| Formula | Symmetry | Case | Theory | Surface formation energy [J/m^2] |
|---|---|---|---|---|
| SiB4As3 | I-42m | (001) surface | ML-r2SCAN meta-GGA | 1.43 |
| triclinic Ag16BiAl15Te8S24(1-32) surface | P1 | - | ML-r2SCAN meta-GGA | 0.43 |
| hexagonal Sc-Ti-Sn compound Sc2Ti3Sn3(11-21) surface | P63/mcm | - | ML-r2SCAN meta-GGA | 1.31 |
| tetragonal hafnium niobium oxide (HfNb2O3) | P4/mmm | (100) face | ML-r2SCAN meta-GGA | 1.65 |